Estimates, from a fitted model

For each compound: ML-estimated band gap [electron-volts]; ML-estimated formation enthalpy [eV atom⁻¹]
TmI3O12 is 3.4 -0.73
CuRbS2 is 1.6 -0.71
Ag2ZnSnTe4 is 0.78 -0.25
AgK2PS4 is 2.8 -0.86
Gd1.8Y0.2Ge2O7 is 5.3 -2.89
CdI3Mn3Sb2 is 1.8 -0.43
BBa2Cu2Se5 is 1.9 -1.10
Rb2Te2Zn is 3.1 -1.01